Estimates, from a fitted model

# ML-estimated electrical resistivity [μΩ cm]
LaTiSi₃ 52
HoCo12Hg6 71
HfAs₂ [Pnnm, orthorhombic] 190
DyCuBi₂ [P4/nmm, tetragonal] 35
Mn₂GeO 300
CePdIn₃.₆₂Zn₀.₃₈ [Cmcm, orthorhombic] 42
Nb₀.₀₉₁₄Ta₀.₁₅₅₆Zr₀.₇₅Ti₀.₀₀₃C₀.₉₇ 48
TbCu₀.₂₄Ni₃.₇₆Mg 35